{"formula": "Y11Ti4Sn6", "sg": "C2/m", "xc": "ML-r²SCAN", "rms Fermi velocity [×10⁵ m/s]": 1.90}
{"formula": "tetragonal ScSn4P2", "sg": "P42/mnm, No. 136", "xc": "ML-r²SCAN", "rms Fermi velocity [×10⁵ m/s]": 5.80}
{"formula": "orthorhombic La6Se2Au", "sg": "Immm, No. 71", "xc": "ML-r²SCAN", "rms Fermi velocity [×10⁵ m/s]": 2.25}
{"formula": "Zr6Mo5Cu", "sg": "Immm", "xc": "ML-r²SCAN", "rms Fermi velocity [×10⁵ m/s]": 4.00}